Values estimated by a neural network (not first-principles results).

Calculations on orthorhombic Ca$_6$Ag$_5$PtF$_{21}$ (space group Cmm2, no. 35) with ML-DFT-HSE06 yield an estimated lowest direct bandgap of 3.31 eV.